Surrogate-model predictions

crystal & space group & system & theory & result \\
\hline
SiC & F-43m & N atom at an interstitial site in charge state -1, 3C & surrogate r2SCAN & migration barrier 2.36 eV \\
θ-Al2O3 & - & Y replacing an Al atom next to a vacancy on the Al site & ML-predicted HSE06 & binding energy (positive if they attract) (Fermi level at the conduction band's bottom) 0.45 eV \\
polar orthorhombic HfO2 & - & interstitial Cu atom in the first coordination shell of the Mg_Hf substitutional defect & estimated HSE06 & Fermi-level-dependent binding energy at mid-gap 0.99 eV \\